Output of a DFT surrogate

Ca6CoRu (#148); ML-r2SCAN meta-GGA; shear modulus: 14 GPa
HC2NO2F (#5); ML-r2SCAN+rVV10; shear modulus: 8 GPa
NiGeO3 (#162), antisite nickel on the germanium sublattice; an ML model of the study of a defect (r2SCAN, against HSE06's band edges, with one trapped carrier's self-interaction removed) (remark: further charges may be stable); defect's formation energy in mid-gap, under the growth that favours it: 1.4 eV
CoNi(001) slab (#129); ML-DFT-LDA; work function: 5.0 eV